CaAc2Te4 (space group P2/m), (001) slab by ML-r2SCAN meta-GGA -> E_surf 0.38 J m⁻²
Sm3Zn2Pt3 (space group P63/mcm), (11-22) surface by ML-r2SCAN meta-GGA -> E_surf 1.13 J m⁻²